Learned estimates of DFT results for known or invented materials:

| Crystal | Space group | System | Theory | Remark | Result |
|---|---|---|---|---|---|
| FeAgF4 | P2_1/c, monoclinic | (001) facet, from the bulk band edges | ML-r2SCAN+U | - | ionization energy 6.94 eV |
| C10H13NO6 | P1 | (001) surface, from the bulk band edges | ML-HSE | - | ionization energy 6.53 eV |
| Rh | Fm-3m, cubic | dilute-limit Ga incorporation | ML-r²SCAN | - | heat of solution from its element -1.23 eV |
| a-Ge51Te36Se13 | - | - | ML-r2SCAN+rVV10 | a learned potential made the glass | density 5.35 g/cm³ |